# Surrogate-model predictions (not calculations)

Formula & Method & Remark & ΔV_T [V] \\
\hline
amorphous SiO2/HfO2 with a mixed-oxide dipole layer (50% Al, 50% Tl) & ML-DFT (r2SCAN) & a learned potential made the glass; this method failed a lab check; the HfO2 is largely crystalline & -0.73 \\
amorphous SiO2/HfO2 with a dipole layer of Ra oxide & ML-DFT (r2SCAN) & a learned potential made the glass; this method failed a lab check; the HfO2 is largely crystalline & -1.12 \\
amorphous SiO2/HfO2 with an oxide layer of 50% La and 50% Ti & ML-DFT (r2SCAN) & a learned potential made the glass; this method failed a lab check; the HfO2 is largely crystalline & -0.35 \\
amorphous SiO2/HfO2 with an oxide layer of 75% Y and 25% Ce & ML-DFT (r2SCAN) & a learned potential made the glass; this method failed a lab check; the HfO2 is largely crystalline & -0.44 \\
amorphous SiO2/HfO2 with a mixed-oxide dipole layer (50% Yb, 50% Gd) & ML-DFT (r2SCAN) & a learned potential made the glass; this method failed a lab check; the HfO2 is largely crystalline & -0.38 \\
amorphous SiO2/HfO2 with a mixed-oxide dipole layer (75% Yb, 25% Rb) & ML-DFT (r2SCAN) & a learned potential made the glass; this method failed a lab check; the HfO2 is largely crystalline & -0.76 \\
amorphous SiO2/HfO2 with an oxide layer of 75% Ga and 25% Ce & ML-DFT (r2SCAN) & a learned potential made the glass; this method failed a lab check; the HfO2 is largely crystalline & -0.11 \\
amorphous SiO2/HfO2 with a mixed-oxide dipole layer (75% V, 25% Ga) & ML-DFT (r2SCAN) & a learned potential made the glass; this method failed a lab check; the HfO2 is largely crystalline & -0.11 \\
amorphous SiO2/HfO2 with a mixed-oxide dipole layer (50% Ba, 50% Ge) & ML-DFT (r2SCAN) & a learned potential made the glass; this method failed a lab check; the HfO2 is largely crystalline & -0.80 \\
amorphous SiO2/HfO2 with an oxide layer of 75% W and 25% Hg & ML-DFT (r2SCAN) & a learned potential made the glass; this method failed a lab check; the HfO2 is largely crystalline & -0.54 \\
amorphous SiO2/HfO2 with a mixed-oxide dipole layer (75% Al, 25% Ga) & ML-DFT (r2SCAN) & a learned potential made the glass; this method failed a lab check; the HfO2 is largely crystalline & 0.20 \\
a-SiO2/a-HfO2 (oxide layer: 50% Ba + 50% Zr, 10.9×10¹⁴ cations/cm²) & ML-DFT (r2SCAN) & a learned potential made the glass; this method failed a lab check; the HfO2 is largely crystalline & -0.86 \\